Estimates for ideal, clean interfaces

* Fm-3m CoSi2(110) on I4/m Ti5Te4(100): surrogate r²SCAN+rVV10 interface separation energy 1.15 J/m²